Output of a DFT surrogate for possibly hypothetical materials (not simulated directly):

CuZn2O3 in P6_3/mmc, (0001) facet | ML-DFT (r2SCAN) | surface energy: 0.94 J/m²